Estimates, from a fitted model

Columns: ML-estimated band gap [eV]; ML-estimated thermal conductivity k [W/(m K)]; ML-estimated melting point [kelvins]; ML-estimated bulk modulus K [gigapascals]; ML-estimated volume per atom [Å³]
SmFe3(BiO3)4, 2.12 1.93 1342 104 13.39
K2Rb2Nb2Mo3O16, 3.42 1.30 1212 39.0 16.81
GaSb$_{0.08}$As$_{0.92}$, 1.17 15.4 1342 72 23.1
BiRhO3 (C2/c), 1.10 4.18 1415 159 12.41
BaNb$_4$O$_{11}$, 3.32 1.72 1742 141 13.27
K2.88Cs0.12InCl6, 4.49 0.88 880 15.7 29.5
CaGa$_{1.8}$In$_{0.2}$Se$_4$ (Fddd), 2.63 1.23 1206 38.0 25.5
Sr$_2$Ga$_4$CS$_{10}$, 3.48 0.89 1187 40.9 22.2
Al0.1Sb1.9S3, 1.69 1.00 811 27.9 24.4
MnC2(SSe)2, 2.55 2.64 726 19.6 21.4
Cu3NPd0.1645Cd0.0105, 1.25 2.99 1267 122 13.19
Ca$_2$SrAs$_2$, 1.88 3.42 1715 38.0 30.2
Na$_2$Bi$_8$S$_{13}$, 0.97 0.73 1032 43.3 25.0
Cd$_2$AgGaTe$_4$, 1.17 1.37 1100 40.2 31.4
Te$_{0.59}$Se$_{0.41}$, 0.87 1.52 633 18.9 30.2
Ba$_{1.2}$Sr$_{0.8}$YbTaO$_6$, 4.08 2.79 2505 134 14.41
La$_2$Mo$_{0.96}$S$_{0.04}$O$_6$, 3.66 3.04 2028 97 14.97
Na$_2$Cd$_3$(B$_4$O$_7$)$_4$, 4.77 3.79 1202 77 10.62
WO$_{1.6}$Se$_{0.4}$, 1.24 15.6 1863 140 12.98
Cs$_3$Ta$_{3.5}$Nb$_{1.5}$O$_{14}$, 3.57 1.22 1719 91 15.99
Ge$_{0.09}$SSn$_{0.91}$, 1.17 0.94 966 33.4 24.4
NaYTe$_{0.2}$S$_{2.8}$, 2.42 1.06 1130 39.4 23.8
Rb$_3$NbTe$_4$, 1.83 0.75 1024 13.0 42.2
Pb$_{0.997}$S$_{0.08}$Se$_{0.92}$, 0.23 1.41 1304 52 28.5
Cd0.06Al0.95Te0.05As0.94, 2.14 12.6 1677 73 23.1
Tl$_{5.76}$Cs$_{0.24}$CuTe$_2$O$_{10}$, 2.26 1.01 975 46.3 17.62
KCd$_4$Ga$_5$S$_{12}$, 2.94 1.67 1238 38.0 23.4
GeTeS, 1.58 2.15 813 20.1 28.3
phosphorus mononitride, 2.74 48.0 907 59 13.00
AlN$_{0.95}$C$_{0.05}$ (P6$_3$mc), 5.92 70 2708 212 10.37
PSCl3, 3.65 1.24 290 8.0 27.5
CsC18Cl19, 4.10 2.11 540 10.3 19.75